# Estimates from a network trained on simulations for materials that may not exist (not first-principles results)

[ML-HSE06 + SOC] In0.4375Ga0.5625As0.1875P0.8125/Al0.8125Ga0.1875As0.3125P0.6875 heterostructure, (001) orientation, at the in-plane lattice constant of GaAs (remark: this method failed a lab check): electron barrier from the first layer into the second = -0.2 eV
[ML-HSE06 + SOC] AlP0.375As0.625/GaSb0.3125As0.6875 heterostructure, (001) orientation, at the in-plane lattice constant of GaP (remark: this method failed a lab check): electron barrier from the first layer into the second = 0.3 eV
[ML-HSE06 + SOC] InAs/Al0.4375Ga0.5625As0.125Sb0.875 on AlSb(001) (remark: this method failed a lab check): electron barrier from the first layer into the second = 1.1 eV
[ML-HSE06 + SOC] Ga0.375Al0.625N/InN heterostructure, (0001) orientation, at the in-plane lattice constant of GaN (remark: this method failed a lab check): electron barrier from the first layer into the second = -1.6 eV